- MgRh2S4 (space group Fd-3m): ML-r²SCANh ε_s 10.6
- Dy3AlGa2O12 (space group I4122): ML-r²SCAN+U and HSE06 ε_s 11.3
- Ba2NiTeO6 (space group C2/m): ML-r²SCANh ε_s 15.3
- PbMgNiF6 (space group P-31c): ML-r²SCAN+U and HSE06 ε_s 10.9
- CaMgCdAs2 (space group P3m1): ML-r²SCAN+rVV10 ε_s 16.9
- La3AgIn2Te8 (space group I-42d): ML-r²SCAN and r²SCAN+rVV10 ε_s 19.5
- Dy2Sb2Te3Se3 (space group C2/c): ML-r²SCAN+rVV10 ε_s 49.2
- CoNbF6 (space group P-1): ML-r²SCAN+U and HSE06 ε_s 5.78
- RbFeS2 (space group C2/c): ML-r²SCAN and r²SCAN+rVV10 ε_s 7.9
- RbAsF6 (space group R-3): ML-r2SCAN meta-GGA ε_s 4.64
- Sr2AgO2F (space group R-3m): ML-r2SCAN meta-GGA ε_s 7.9
- Sr3ThS7 (space group Imm2): ML-r2SCAN meta-GGA ε_s 11.4
- NaCaBe2(BO3)2Br (space group Cc): ML-r2SCAN meta-GGA ε_s 7.4
- RbLi6TaO6 (space group R-3m): ML-r2SCAN meta-GGA ε_s 10.9
- Zn2OS (space group I-42d): ML-r²SCAN and r²SCAN+rVV10 ε_s 9.5
- Ag2Cr3Zr4Sn3O24 (space group C2): ML-r2SCAN meta-GGA ε_s 16.7